Calculated results with some random noise added

Formula; Symmetry; Case; Functional; Energy lowering upon pairing, Hf_Y(+1) + O_i(0) → Hf_Y–O_i(+1) [eV]
cubic Y2O3; Ia-3; nearest-neighbor pair of an oxygen atom at an interstitial site and substitutional hafnium on the yttrium sublattice; approximate HSE06; 0.34